Neural-network predictions for possibly hypothetical materials.

Ce₂N in I4/mmm, no. 139 / ML-r²SCAN+rVV10 / reflectance (λ = 650 nm): 60 %